Estimates for ideal, clean interfaces

When Fm-3m NbN(100) on Pm-3m CuAu3(100) is calculated with ML-estimated r²SCAN+rVV10, the work of separation is 2.03 J/m^2.

When Nd2O2S (0001) (P-3m1) deposited on ZnWO4 (110) (P2/c) is calculated with ML-estimated r²SCAN+rVV10, the work of separation is 1.19 J/m^2.